Surrogate-model predictions

Task: estimate the ML-predicted r2SCAN+rVV10 result for In(101) on top of scheelite-structured PbWO4(001) (remark: this method failed a lab check: a work of adhesion's change between two substrates).
Answer: interface separation energy 0.46 J/m^2

Q: What does ML-predicted r2SCAN+rVV10 give for 4H-CdBr2(0001) [4H polytype]/emplectite BiCuS2(100)?
A: The work of separation per unit area is 0.27 J/m^2.

Q: What does ML-predicted r2SCAN+rVV10 give for fcc Pt(110)/orthorhombic RuGa2(010) (remark: this method failed a lab check: work of separation)?
A: The work of separation per unit area is 3.91 J/m^2.

Task: estimate the ML-predicted r2SCAN+rVV10 result for hexagonal Y5Ge3(10-10)/monoclinic Sr2Ru3O10(100).
Answer: work of separation per unit area 4.76 J/m^2